Estimated by a model fitted to DFT

## ferroelectric orthorhombic HfO2, substitutional Ti on the Hf sublattice beside substitutional As on the O sublattice
ML-predicted HSE06 results
remark: shallow levels aren't counted
thermodynamic +5/+3 level above the valence band: 1.66 eV